We used a machine-learned model to estimate what the named method would give for every value below; these are not calculations or measurements. Some random noise has been added.

The binding energy (energy released when two neutral defects form a neutral pair) that ML-HSE06 assigns to the nearest-neighbour configuration of the S_Si substitutional defect and the Zn_i defect in SiGe is 1.94 eV.
In this work, the complex binding energy (sum of the two neutral formation energies minus that of the neutral pair) for one Ta atom in an interstitial position immediately neighbouring Fe substituting for Si in SiGe, ordered as zinc blende (the real alloy is random) at the ML-HSE06 level is about 2.5 eV.
Within ML-HSE06, the total association energy (energy released when the vacancy and all dopants come together, all species neutral) for the dopant-decorated vacancy NAl3V in Si (Fd-3m) comes to 5.55 eV.
The ML-HSE06 functional places the stepwise interstitial binding energy for Si (Fd-3m) containing the Hf interstitial attached to the Al4V cluster (remark: all defects neutral) at 1.87 eV.
The predicted neutral-pair binding energy (positive when the pair is more stable than its separate neutral parts) for a single Cr atom replacing Si next to the Ta-on-Si substitution in Si (Fd-3m), using ML-HSE06, is about 2.7 eV.
The binding energy (drop in energy from two distant neutral defects to one neutral pair) obtained with ML-HSE06 for the Ga_Si substitutional defect and an interstitial Au atom in adjacent positions in the SiGe, ordered as zinc blende (the real alloy is random) lattice is about 0.7 eV.
Note that the ML-HSE06 neutral-state binding energy for the first-neighbour pair formed by the Se_Si substitutional defect and Ni at an interstitial site in Si is 0.7 eV.
For H at an interstitial site and Pt at a site normally held by Ge in adjacent positions in the germanium lattice, we find the ML-HSE06 pair stabilization energy (energy saved by combining two neutral defects into a neutral complex) to be about 1.87 eV.
The interstitial binding energy (relative to the existing neutral cluster and a distant neutral interstitial, positive if bound) obtained with ML-HSE06 for Ge containing the Mo_i defect attached to the vacancy-centred Sn2V cluster is 2.0 eV.
In this work, the defect-defect binding energy for the 1NN complex of Mn on a host lattice site with Bi on the Si sublattice in Si (Fd-3m) (remark: all defects neutral) at the ML-HSE06 level is 1.6 eV.
The predicted trap binding energy (last interstitial only, all species neutral, positive if trapped) for a vacancy with two C on neighbouring lattice sites in Ge (Fd-3m) with a single Cr interstitial attached, using ML-HSE06, is 4.5 eV.
For Ni occupying one Ge site and the Sr_Si substitutional defect on neighbouring sites in SiGe (F-43m), the ML-HSE06 pair binding energy (energy of the isolated neutral defects minus that of the neutral pair) is 2.13 eV.
System: the first-neighbour pair formed by Cl on the Si sublattice and a single W interstitial in Si (Fd-3m); functional: ML-HSE06; defect-pair binding energy (all species neutral, positive for attraction): 2.1 eV.
For As on a host lattice site adjacent to an extra Mn atom between lattice sites in Ge (Fd-3m), the ML-HSE06 pair stabilization energy (energy saved by combining two neutral defects into a neutral complex) is about 0.6 eV.
Within the ML-HSE06 approximation, the trapping energy (energy released when the neutral cluster binds one more neutral interstitial) for H at an interstitial site held at a monovacancy with two B substituted in its first shell in Si takes the value about 2.8 eV.
In this work, the defect-defect binding energy for the first-neighbour pair formed by substitutional Ni and B on the Si sublattice in Si (Fd-3m) (remark: all defects neutral) at the ML-HSE06 level is -0.2 eV.
The ML-HSE06 functional places the interstitial detachment energy (cost of moving the added interstitial far from the cluster, all species neutral) for a single B interstitial held at a monovacancy with two Ge substituted in its first shell in Si at about 7.22 eV.
Question: For silicon containing one Ni atom in an interstitial position and one Nb atom in an interstitial position as nearest neighbours, what is the complex binding energy (sum of the two neutral formation energies minus that of the neutral pair) in ML-HSE06? Answer: about 1.04 eV.
